Provenance: each value below was estimated by a machine-learned model emulating the named method, and none was calculated or measured. Some random noise has been added.

Turning to substitutional Co on the Zr site immediately neighbouring the Co_i defect in monoclinic ZrO2, the ML-HSE06 pair binding energy (neutral charge states, negative if unbound) amounts to 4.5 eV.
The ML-r2SCAN functional places the interfacial work of separation (both surfaces relaxed, impurity retained by the one that binds it more strongly) for FeB-type HfSi(111) covered first with 1.2e15 atoms/cm² of Cl and then with Ag(111) (remark: not checked against measurements) at 0.3 J/m2.
ML-r2SCAN work of separation (relaxed separated slabs minus the joined interface, per unit area, with the impurity on its preferred side) for Ta2C(01-11) (anti-CdI2 structure) coated with K(110), with 12.3 atoms of N per square nanometre at the boundary (remark: not checked against measurements): 1.8 J/m2.
If ML-HSE06 is used for the dopant-decorated vacancy Si2S2V in germanium, the resulting overall cluster binding energy (all species neutral, positive when more stable than the fully separated parts) is 4.51 eV.
Density functional theory with ML-r2SCAN puts the minimum segregation energy (interface minus semiconductor interior, at the most favourable site) for ScNi2Ga on Si(111) with interstitial Nb at the interface (remark: an idealized interface) at -1.90 eV.
The interfacial dopant segregation energy that ML-r2SCAN assigns to an interstitial Ti atom at the interface between Bi and Si(111) (remark: an idealized interface) is -0.2 eV.
Result for an extra Cr atom between lattice sites attached to a dopant-vacancy complex of composition Si2V in Ge (Fd-3m), ML-HSE06 level, capture energy (drop in energy on adding one neutral interstitial to the neutral cluster): about 3.7 eV.
The short answer is that the ML-HSE06 pairing energy (isolated neutral defects minus neutral pair, positive if bound) for the 1NN complex of Ni substituting for Si with Zn at an interstitial site in 3C-SiC is about 4.64 eV.
